amorphous Mg47Hf34Mo19 oxide by ML-r2SCAN (remark: a learned potential made the glass) → static dielectric constant ε0 15.5
non-crystalline lead-silicon-tellurium-selenium (9 at.% Pb, 37 at.% Si, 9 at.% Te and 45 at.% Se) by ML-r2SCAN (remark: a learned potential made the glass) → static dielectric constant ε0 9.8
amorphous Nb71Mo16Si13 oxide by ML-r2SCAN (remark: a learned potential made the glass) → static dielectric constant ε0 18.0
amorphous Sb75Sr25 oxide by ML-r2SCAN (remark: a learned potential made the glass) → static dielectric constant ε0 13.6